crystal & symmetry & case & method & remark & result \\
\hline
PtTi$_2$O$_6$ & P4$_2$/mnm, no. 136 & - & ML-r2SCAN, quasi-harmonic to first order & - & r²SCAN orientation-averaged coefficient of linear thermal expansion at 300 K 4.5 10⁻⁶/K \\
AgSbSe$_2$ & Pnma, no. 62 & Ag and Sb on each other's sites, charge: 0 & ML-r2SCAN+rVV10 & - & energy required to interchange two atoms on nearby lattice sites 0.95 eV \\
KTaO$_3$/KSb$_{0.5}$Ta$_{0.5}$O$_3$ heterojunction on SrTiO$_3$(001) & - & - & an ML model of a dielectric-dependent hybrid with spin–orbit coupling & this method failed a lab check & VBO (first layer − the second layer) 0.37 eV \\
Ga$_2$Te$_5$(10$\bar{2}$) surface & P2$_1$/c, no. 14 & - & ML-r2SCAN+rVV10 & - & surface energy 0.21 J/m² \\
bilayer NbSiTe3 & - & - & ML-r2SCAN+rVV10 & this method failed a lab check & work of separation 0.313 J/m² \\
Sr2AuZn3 & Fmmm & - & ML-r²SCAN & - & predicted E$_g$ 0.00 eV \\
amorphous H$_{26}$Sb$_{74}$ (2.115 g/cc) & - & - & ML-r2SCAN+rVV10 & a learned potential made the glass & Young's modulus 39.9 GPa \\
Ba$_3$ZrScMn$_4$Ir & F$\bar{4}$3m, no. 216 & - & ML-r²SCAN & - & Drude plasma frequency 1.79 eV \\
Sr$_6$O$_5$Se & C2/m, no. 12 & - & ML-HSE & - & high-frequency dielectric constant 3.63 \\
Cd$_4$Te$_3$S & Pmm2, no. 25 & Li incorporated on the Cd sublattice (Li$_{Cd}$), in the growth that favours it most & ML-r2SCAN+rVV10 with HSE06 band edges & further charges may be stable & defect formation energy E^f for a mid-gap Fermi level 0.32 eV \\
Sn$_2$RuSe$_6$ & P2$_1$/m, no. 11 & - & ML-r2SCAN+rVV10 & - & G 21.0 GPa \\
LaYO$_3$/Sr$_{0.5}$Ba$_{0.5}$TiO$_3$ heterojunction on BiInO$_3$(001) & - & - & an ML model of a dielectric-dependent hybrid with spin–orbit coupling & this method failed a lab check & VBO (first layer − the second layer) -0.48 eV \\
Nb$_4$O$_5$ & P4$_2$/nmc, no. 137 & - & ML-r²SCAN & - & average linear thermal expansion coefficient at 300 K 5.4 10⁻⁶/K \\
Eu$_2$(VS$_4$)(CS$_3$) & P$\bar{1}$, no. 2 & - & ML-r²SCAN & - & Drude plasma frequency 0.48 eV \\
Ba$_3$Sr$_2$Al$_{20}$Zn$_{15}$ & Cmmm, no. 65 & - & ML-r²SCAN & - & Drude plasma frequency 3.39 eV \\
Rb$_2$CoLiH$_6$ & P$\bar{3}$m1, no. 164 & - & ML-r²SCAN & - & electron effective mass m* 1.17 mₑ \\
Sn$_9$H$_{12}$INS$_3$ & P2$_1$, no. 4 & - & ML-r2SCAN+rVV10 & - & predicted E$_g$ 1.68 eV \\
Sr$_3$EuFe$_3$CuO$_{11}$ & Pm, no. 6 & - & ML-r2SCAN+U & - & G 80 GPa \\
Re$_3$Sb/a-ZrO$_2$ interface & - & - & ML-r²SCAN & a learned potential made the glass; this method failed a lab check & EWF 4.52 eV \\
CoSi (100) contact to ZnSb (010) & - & - & ML-r2SCAN+rVV10 with HSE06 band edges & this method failed a lab check & Schottky barrier height for electrons 0.59 eV \\
crystalline Nb$_3$Al/a-HfO$_2$ interface & - & - & ML-r²SCAN & a learned potential made the glass; this method failed a lab check & EWF 3.76 eV \\
Ba$_2$C$_{12}$HF & P$\bar{6}$m2, no. 187 & - & ML-r²SCAN & - & incompressibility 132 GPa \\
single-layer WSi$_2$N$_4$/TaC (100) interface & - & - & ML-r2SCAN+rVV10 & - & unrelaxed work of separation W$_{sep}$ 0.44 J/m² \\
Ba$_4$Sn$_3$O$_{10}$ & I4/mmm, no. 139 & Br incorporated on the O sublattice (Br$_{O}$), in the growth that favours it most & ML-r2SCAN with HSE06 band edges & further charges may be stable & defect formation energy E^f for a mid-gap Fermi level 1.30 eV \\
Pd$_5$Ga$_6$(10$\bar{1}$3) surface & P$\bar{3}$m1, no. 164 & - & ML-r²SCAN & - & WF 4.56 eV \\
Sr$_{0.5}$Pb$_{0.5}$Zr$_{0.75}$Ti$_{0.25}$O$_3$/Ba$_{0.5}$Sr$_{0.5}$Ti$_{0.25}$Ge$_{0.75}$O$_3$ heterojunction on KTa$_{0.75}$Nb$_{0.25}$O$_3$(001) & - & - & an ML model of a dielectric-dependent hybrid with spin–orbit coupling & this method failed a lab check & VBO (first layer − the second layer) 0.83 eV \\
Ba$_6$Ru$_2$NH$_{12}$F & P4/mnc, no. 128 & - & ML-r²SCAN & - & predicted E$_g$ 1.86 eV \\
S$_{15}$O$_{42}$(PO$_4$)$_2$ & R$\bar{3}$, no. 148 & - & ML-r²SCAN & without LO-TO splitting & highest optical phonon frequency at Γ 1511 cm-1 \\
P21/m MoTe2(001) on P4/nmm WO3(001) & - & - & ML-r2SCAN+rVV10 with HSE06 band edges & this method failed a lab check & Schottky barrier height for electrons -0.33 eV \\
C$_9$H$_{16}$ClNO$_5$ & P$\bar{1}$, no. 2 & - & ML-r²SCAN & - & electronic contribution to the dielectric constant from r2SCAN 2.53 \\
single-layer HfS$_2$/RhTe$_2$ interface & - & - & ML-r2SCAN+rVV10 & - & unrelaxed work of separation W$_{sep}$ 0.26 J/m² \\
GaAs/Al$_{0.375}$Ga$_{0.625}$As$_{0.9375}$P$_{0.0625}$ heterojunction on GaSb(001) & - & - & ML-HSE06 with spin–orbit coupling & this method failed a lab check & CBO (second layer − the first layer) 0.38 eV \\